Machine-learning estimates, not calculations

- CsBr (110) covered by W5Si3 (101): ML-r2SCAN+rVV10 (remark: this method failed a lab check: work of separation) work of separation 0.6 J/m²
- cubic GaN (110) covered by Si3Ge (112) [diamond structure (110)]: ML-r2SCAN+rVV10 work of separation 2.6 J/m²
- P-31m SrSb2O6(11-20) on C2/m Al2O3(100): ML-r2SCAN+rVV10 work of separation 1.6 J/m²
- RuAl (100) covered by ZrSi (111): ML-r2SCAN+rVV10 work of separation 4.8 J/m²
- La4Ti3O12 (01-12) covered by ilmenite-type CaSnO3 (0001): ML-r2SCAN+rVV10 work of separation 2 J/m²
- Fd-3m LaNi2(110) on P2/c Lu2WO6(101): ML-r2SCAN+rVV10 (remark: this method failed a lab check: work of separation) work of separation 1.9 J/m²
- K3P (10-10) covered by SrCN2 (01-12): ML-r2SCAN+rVV10 work of separation 0.3 J/m²
- In (110) covered by Zr2Si (001): ML-r2SCAN+rVV10 work of separation 2.6 J/m²
- P63/mmc Hf3Al3C5(0001) on P6/mmm LaCu2(0001): ML-r2SCAN+rVV10 work of separation 3.1 J/m²
- FeAl6 (001) covered by NiAl (110): ML-r2SCAN+rVV10 work of separation 2.9 J/m²
- LaSF (001) covered by GaAs (110): ML-r2SCAN+rVV10 work of separation 0.3 J/m²
- LiCl (110) (rock salt type)–K (110) interface: ML-r2SCAN+rVV10 (remark: this method failed a lab check: a work of adhesion's change between two substrates) work of separation 0.3 J/m²
- Sr2TiO4 (001) covered by Pt3Ge (101): ML-r2SCAN+rVV10 (remark: this method failed a lab check: work of separation) work of separation 1.2 J/m²
- P63/mmc InSe(0001) on R-3 CrI3(0001): ML-r2SCAN+rVV10 work of separation 0.3 J/m²
- HfSiO4 (100) covered by PbSe (110): ML-r2SCAN+rVV10 work of separation 0.9 J/m²
- Os (10-11) covered by AlTi4N3 (0001): ML-r2SCAN+rVV10 work of separation 6.7 J/m²
- Nb2AlC (10-10) covered by Hf5Si3 (10-11): ML-r2SCAN+rVV10 work of separation 2.8 J/m²
- Bi3Se4 (0001) covered by PtTe (0001): ML-r2SCAN+rVV10 work of separation 0.3 J/m²
- SrHg (100) covered by TiSi2 (010) [Cmcm]: ML-r2SCAN+rVV10 work of separation 1.9 J/m²
- P63/mmc Ti(0001) on Fm-3m Co2FeSi(100): ML-r2SCAN+rVV10 work of separation 4.8 J/m²
- CoCr2O4 (100) covered by Cu2ZnSnSe4 (100): ML-r2SCAN+rVV10 work of separation 1.3 J/m²
- HfTe3 (001) covered by SrNbO3 (010): ML-r2SCAN+rVV10 work of separation 1.5 J/m²
- P63/mmc Zr2InN(10-10) on R32 Ni3Se2(11-20): ML-r2SCAN+rVV10 work of separation 2.6 J/m²
- NbSe3 (001) covered by Zr2Ni (101): ML-r2SCAN+rVV10 work of separation 2.9 J/m²
- Nb2Se3 (10-1) covered by Pd (110): ML-r2SCAN+rVV10 work of separation 1.8 J/m²
- LaLuO3 (100) covered by TaN (10-10) [P-6m2]: ML-r2SCAN+rVV10 (remark: this method failed a lab check: work of separation) work of separation 1.5 J/m²
- Na (111) covered by PtAl (111): ML-r2SCAN+rVV10 work of separation 1.7 J/m²
- ThSe (100) covered by cubic TaN (100): ML-r2SCAN+rVV10 work of separation 1.3 J/m²
- P21/c Co2Al9(101) on Fm-3m Au(100): ML-r2SCAN+rVV10 work of separation 2.9 J/m²
- LaYO3 (001) covered by MoC (10-10): ML-r2SCAN+rVV10 (remark: this method failed a lab check: work of separation) work of separation 1.7 J/m²
- BaF2 (111) (fluorite type)–K (110) interface: ML-r2SCAN+rVV10 (remark: this method failed a lab check: a work of adhesion's change between two substrates) work of separation 0.3 J/m²
- WN (0001) covered by Ag (111): ML-r2SCAN+rVV10 work of separation 3.6 J/m²